Within ML-HSE, monoclinic La₂MnSiO₆ (P2₁/c) is found to have an estimated electronic band gap of 4.3 eV.

Within ML-GW (G0W0 from r2SCAN), triclinic SrGa₂(SeO₃)₄ (P1̄) is found to have an estimated electronic band gap of 6.9 eV.